Estimates, from a fitted model

# ML-estimated highest Γ-point phonon frequency [THz]; ML-estimated volume per atom [Å³ per atom]; ML-estimated Debye temperature [K]
V<sub>2</sub>As<sub>0.87</sub>O<sub>0.13</sub>C | 20.6, 11.6, 557
Si<sub>3</sub>OF<sub>2</sub> | 25.1, 16.1, 401
Cs<sub>3</sub>BO<sub>3</sub> | 33.7, 23, 156
GaSrGeH | 34.3, 19.6, 334
Gd<sub>0.3</sub>Ce<sub>0.7</sub>B<sub>4</sub> | 33.7, 10.6, 640
Ti<sub>6</sub>Cd<sub>4</sub>Br<sub>6</sub>O<sub>13</sub> | 22.4, 16.6, 274
InY<sub>2</sub>Ge<sub>2</sub> | 6.98, 22, 261
RhFe<sub>3</sub>Se<sub>7</sub> | 8.23, 18.1, 275